Predictions of a model fitted to DFT for materials that may not exist (not calculations).

Calculations on HgZn2Se3 in #36 with ML-r²SCAN yield an electronic permittivity of 7.60. With ML-r²SCAN, we obtain for Al4Ge3B2O12 in #5 a hole mass of 3.5 m_e. Calculations on the Mg5Ge2N6(11-1) surface in #15 (from the bulk band edges) with ML-HSE06 yield an ionization potential of 4.85 eV. With ML-r²SCAN, we obtain for CsBeSb in P63mc an electronic permittivity of 7.64.